These calculated values have been blurred a little, so none is exact

monoclinic HfO2, S on O's site next to Ti on Hf's site / approximate HSE06 / equilibrium binding energy at the conduction band's bottom: 0.43 eV